{"formula": "ScV₁₄Mo intermetallic", "sg": "Cmmm", "xc": "ML-r2SCAN meta-GGA", "cohesive energy including spin-orbit coupling [eV atom⁻¹]": 4.63}
{"formula": "Zn₆CuAu₂ intermetallic", "sg": "P6̄2m", "xc": "ML-r2SCAN meta-GGA", "cohesive energy including spin-orbit coupling [eV atom⁻¹]": 2.31}
{"formula": "Sr₃Ag₃Sn intermetallic", "sg": "C2/m", "xc": "ML-r2SCAN meta-GGA", "cohesive energy including spin-orbit coupling [eV atom⁻¹]": 2.82}
{"formula": "PdSc₃Bi₂ intermetallic", "sg": "Pmc2₁", "xc": "ML-r2SCAN meta-GGA", "cohesive energy including spin-orbit coupling [eV atom⁻¹]": 3.98}
{"formula": "TiIr2Zn2", "sg": "Pmmn", "xc": "ML-r2SCAN meta-GGA", "cohesive energy including spin-orbit coupling [eV atom⁻¹]": 4.55}
{"formula": "AgHgSeBr", "sg": "Pmma", "xc": "ML-r²SCAN+rVV10", "cohesive energy including spin-orbit coupling [eV atom⁻¹]": 2.32}
{"formula": "strontium zinc indium germanide (Sr₂Zn₄In₃Ge)", "sg": "P4̄m2", "xc": "ML-r2SCAN meta-GGA", "cohesive energy including spin-orbit coupling [eV atom⁻¹]": 2.33}
{"formula": "Y3Al10Cu2Pt", "sg": "Amm2", "xc": "ML-r2SCAN meta-GGA", "cohesive energy including spin-orbit coupling [eV atom⁻¹]": 4.36}
{"formula": "Zr2CBi2", "sg": "R-3m", "xc": "ML-r²SCAN+rVV10", "cohesive energy including spin-orbit coupling [eV atom⁻¹]": 5.35}
{"formula": "HfAuZn₄ intermetallic", "sg": "P6/mmm", "xc": "ML-r2SCAN meta-GGA", "cohesive energy including spin-orbit coupling [eV atom⁻¹]": 2.82}
{"formula": "Gd3AuS6", "sg": "P-1", "xc": "ML-r²SCAN+rVV10", "cohesive energy including spin-orbit coupling [eV atom⁻¹]": 5.18}
{"formula": "magnesium mercury tin phosphide (MgHgSn₂P₄)", "sg": "I4̄", "xc": "ML-r²SCAN+rVV10", "cohesive energy including spin-orbit coupling [eV atom⁻¹]": 3.13}
{"formula": "ZrPt7Si2", "sg": "I4/mmm", "xc": "ML-r2SCAN meta-GGA", "cohesive energy including spin-orbit coupling [eV atom⁻¹]": 6.02}
{"formula": "Co₂ZnGa intermetallic", "sg": "Fm3̄m", "xc": "ML-r2SCAN meta-GGA", "cohesive energy including spin-orbit coupling [eV atom⁻¹]": 3.46}
{"formula": "Sr2Pt3Fe4Al", "sg": "P-4m2", "xc": "ML-r2SCAN meta-GGA", "cohesive energy including spin-orbit coupling [eV atom⁻¹]": 4.48}
{"formula": "rubidium gold bromide (Rb₃Au₂Br)", "sg": "P4/mmm", "xc": "ML-r2SCAN meta-GGA", "cohesive energy including spin-orbit coupling [eV atom⁻¹]": 2.55}
{"formula": "LaPd10Zn2", "sg": "Fmmm", "xc": "ML-r2SCAN meta-GGA", "cohesive energy including spin-orbit coupling [eV atom⁻¹]": 4.15}
{"formula": "Hf₈Zr₄Al₉Ga₂₇ intermetallic", "sg": "I4mm", "xc": "ML-r2SCAN meta-GGA", "cohesive energy including spin-orbit coupling [eV atom⁻¹]": 4.16}
{"formula": "BaEuSn", "sg": "Pnma", "xc": "ML-r2SCAN meta-GGA", "cohesive energy including spin-orbit coupling [eV atom⁻¹]": 3.18}
{"formula": "Zr₇V intermetallic", "sg": "Fm3̄m", "xc": "ML-r2SCAN meta-GGA", "cohesive energy including spin-orbit coupling [eV atom⁻¹]": 5.39}
{"formula": "strontium selenide (Sr₂Se₅)", "sg": "Cmcm", "xc": "ML-r²SCAN+rVV10", "cohesive energy including spin-orbit coupling [eV atom⁻¹]": 3.68}
{"formula": "GeNi₂Al₈", "sg": "Immm", "xc": "ML-r2SCAN meta-GGA", "cohesive energy including spin-orbit coupling [eV atom⁻¹]": 3.99}
{"formula": "Sr₂₀Zn₃Ga₂₁ intermetallic", "sg": "I4/mcm", "xc": "ML-r2SCAN meta-GGA", "cohesive energy including spin-orbit coupling [eV atom⁻¹]": 2.70}
{"formula": "potassium zinc mercury fluoride (K₂ZnHgF₆)", "sg": "R3", "xc": "ML-r2SCAN meta-GGA", "cohesive energy including spin-orbit coupling [eV atom⁻¹]": 3.36}
{"formula": "Ba2PtN2", "sg": "I4/mmm", "xc": "ML-r2SCAN meta-GGA", "cohesive energy including spin-orbit coupling [eV atom⁻¹]": 4.48}
{"formula": "Pt7Sn3", "sg": "C2/m", "xc": "ML-r2SCAN meta-GGA", "cohesive energy including spin-orbit coupling [eV atom⁻¹]": 4.86}
{"formula": "Zr₁₀Si₃Ge₃As₂", "sg": "P2₁/c", "xc": "ML-r2SCAN meta-GGA", "cohesive energy including spin-orbit coupling [eV atom⁻¹]": 5.84}
{"formula": "Co3In3Sb", "sg": "R-3m", "xc": "ML-r2SCAN meta-GGA", "cohesive energy including spin-orbit coupling [eV atom⁻¹]": 3.24}
{"formula": "Ir3Pd3Pt2", "sg": "P-1", "xc": "ML-r2SCAN meta-GGA", "cohesive energy including spin-orbit coupling [eV atom⁻¹]": 5.20}
{"formula": "CsSnI₂Cl", "sg": "P4/mmm", "xc": "ML-r²SCAN+rVV10", "cohesive energy including spin-orbit coupling [eV atom⁻¹]": 2.77}
{"formula": "KIr(SO₄)₂", "sg": "C2/m", "xc": "ML-r2SCAN meta-GGA", "cohesive energy including spin-orbit coupling [eV atom⁻¹]": 4.43}
{"formula": "cesium platinum tantalum oxide (CsPtTaO₆)", "sg": "P312", "xc": "ML-r2SCAN meta-GGA", "cohesive energy including spin-orbit coupling [eV atom⁻¹]": 5.12}